These calculated values have been blurred a little, so none is exact

approximate hybrid DFT (HSE06) predicts that Si on As's site next to Si on As's site in cubic BAs (F-43m) has a binding energy Eb for Si_As⁻ + Si_As⁻ + h⁺ → (Si_As-Si_As)⁻ (isolated defects minus complex) of -0.28 eV.

approximate DFT (r2SCAN) gives Sc migration by the vacancy mechanism in AlN (P63mc) (wurtzite, on Al's site, paired with a vacancy of Al, charge -3) a migration barrier in the (0 0 1) plane of 2.71 eV.

approximate hybrid DFT (HSE06) predicts that the P-Ga pair (PTe–GaCd) in cadmium telluride (CdTe) has a binding energy Eb for neutral defects (isolated defects minus complex) of 2.52 eV.

approximate hybrid DFT (HSE06) gives the N-N pair (NO–NO) in θ-Al₂O₃ a trap level Et − Ev (0/2−) of 3.89 eV.